# Output of a DFT surrogate for possibly hypothetical materials (not first-principles results)

ML-HSE06 hybrid DFT run on Si3Os2S3O20(1 1 0) surface [C2], from the bulk band edges finished: E_vac − E_VBM = 8.77 eV
ML-r2SCAN meta-GGA run on scandium aluminum telluride ScAlTe3 [Cmc21], (0 1 0) surface plane, from the bulk band edges finished: E_vac − E_VBM = 5.39 eV
ML-HSE06 hybrid DFT run on Ba2TlSbO6(2 1 0) surface [Fm-3m], from the bulk band edges finished: E_vac − E_VBM = 5.70 eV
ML-r2SCAN meta-GGA run on CaReO4Cl·2H2O(1 1 0) surface [Cmcm], from the bulk band edges finished: E_vac − E_VBM = 7.54 eV
ML-r2SCAN meta-GGA run on magnesium zinc oxide MgZn2O3 [Imm2], (0 1 0) surface plane, from the bulk band edges finished: E_vac − E_VBM = 6.39 eV
ML-r2SCAN meta-GGA run on Ba5Sb4O10F2(0 0 1) surface [C2/c], from the bulk band edges finished: E_vac − E_VBM = 4.35 eV
ML-r2SCAN meta-GGA run on Ta2Zn4BN7(10-12) surface [P-3m1], from the bulk band edges finished: E_vac − E_VBM = 4.70 eV
ML-r2SCAN meta-GGA run on K4Eu2UGe4O16(0 1 1) surface [P-1], from the bulk band edges finished: E_vac − E_VBM = 5.30 eV
ML-r2SCAN+rVV10 run on ordered In0.25Al0.75S(0 0 1) surface [P2/m], from the bulk band edges finished: E_vac − E_VBM = 5.52 eV
ML-HSE06 hybrid DFT run on strontium silver nitride SrAgN [P63/mmc], (11-22) surface plane, from the bulk band edges finished: E_vac − E_VBM = 3.01 eV
ML-HSE06 hybrid DFT run on scandium osmium oxide Sc5Os2O12 [C2/m], (1 3 1) surface plane, from the bulk band edges finished: E_vac − E_VBM = 5.71 eV
ML-r2SCAN+rVV10 run on Ag2GaSbSe4(1 0 0) surface [Pmn21], from the bulk band edges finished: E_vac − E_VBM = 5.53 eV
ML-r2SCAN meta-GGA run on La2Zr2O7 [C2/m], (111) surface, from the bulk band edges finished: E_vac − E_VBM = 6.05 eV
ML-HSE06 hybrid DFT run on B2WO6 [P212121], (100) surface, from the bulk band edges finished: E_vac − E_VBM = 9.65 eV
ML-HSE06 hybrid DFT run on Ca5AlBWO9(1 0 -2) surface [P21], from the bulk band edges finished: E_vac − E_VBM = 3.10 eV
ML-HSE06 hybrid DFT run on lanthanum magnesium oxide La2Mg17O20 [Cmcm], (1 5 0) surface plane, from the bulk band edges finished: E_vac − E_VBM = 5.35 eV
ML-HSE06 hybrid DFT run on SnSiSe2 [Pmc21], (102) surface, from the bulk band edges finished: E_vac − E_VBM = 5.16 eV
ML-HSE06 hybrid DFT run on CaV4O9 [P4/n], (001) surface, from the bulk band edges finished: E_vac − E_VBM = 5.24 eV
ML-r2SCAN+rVV10 run on lead copper sulfide PbCu2S2 [Pnma], (0 1 0) surface plane, from the bulk band edges finished: E_vac − E_VBM = 4.56 eV
ML-HSE06 hybrid DFT run on wolframite nickel tungstate(0 1 0) surface, from the bulk band edges finished: E_vac − E_VBM = 7.55 eV
ML-HSE06 hybrid DFT run on calcium magnesium metasilicate(1 1 0) surface [C2/c], from the bulk band edges finished: E_vac − E_VBM = 8.66 eV
ML-HSE06 hybrid DFT run on K3BiSe3 [P213], (100) surface, from the bulk band edges finished: E_vac − E_VBM = 4.70 eV
ML-HSE06 hybrid DFT run on indium aluminum iridium oxide InAlIrO6 [P-31c], (10-12) surface plane, from the bulk band edges finished: E_vac − E_VBM = 7.76 eV
ML-HSE06 hybrid DFT run on HgAl2SiO6(1 1 0) surface [C2], from the bulk band edges finished: E_vac − E_VBM = 8.30 eV
ML-HSE06 hybrid DFT run on nickel molybdate(0 1 1) surface [P2/c], from the bulk band edges finished: E_vac − E_VBM = 7.57 eV
ML-r2SCAN+U run on aluminum antimonate(1 1 1) surface [Cmmm], from the bulk band edges finished: E_vac − E_VBM = 7.68 eV
ML-r2SCAN meta-GGA run on ordered Mg0.5Hg0.5O(1 0 -4) surface [P21/c], from the bulk band edges finished: E_vac − E_VBM = 6.08 eV
ML-r2SCAN+rVV10 run on Ba-Tl-Bi compound BaTlBi [I4/m], (1 1 0) surface plane, from the bulk band edges finished: E_vac − E_VBM = 3.40 eV
ML-r2SCAN meta-GGA run on nickel diphosphide(1 1 0) surface [C2/c], from the bulk band edges finished: E_vac − E_VBM = 5.07 eV
ML-HSE06 hybrid DFT run on C12H12CoS(1 0 0) surface [C2], from the bulk band edges finished: E_vac − E_VBM = 4.85 eV
ML-r2SCAN+U run on dicalcium silicate(1 0 1) surface [I41/acd], from the bulk band edges finished: E_vac − E_VBM = 5.71 eV
ML-r2SCAN meta-GGA run on HGdO2 [I41/amd], (321) surface, from the bulk band edges finished: E_vac − E_VBM = 5.63 eV